These calculated values have been blurred a little, so none is exact

approximate HSE06 predicts that a nearest-neighbor H_i–H_i pair in 2H-AlN has a transition level below conduction band (+2/0) of 3.44 eV.